Estimates from a network trained on simulations for real and hypothetical materials:

Tl2SeO3 in No. 12, O vacancy migration, ion charge: -2, path: the easiest by ML-r2SCAN on a learned potential's paths -> migration barrier E_m 0.45 eV
As3Al in No. 59, As interstitial migration, path: the easiest by ML-r2SCAN on a learned potential's paths -> migration barrier E_m 0.45 eV
TiGeO4 in P-421m, Ti migration by the interstitial mechanism, charge: 2, path: the easiest by ML-HSE06 on a learned potential's paths -> migration barrier E_m 1.54 eV
CoFe2Sc2O7 in No. 186, Sc vacancy migration, ion charge: 2, path: the easiest by ML-HSE06 on a learned potential's paths -> migration barrier E_m 1.64 eV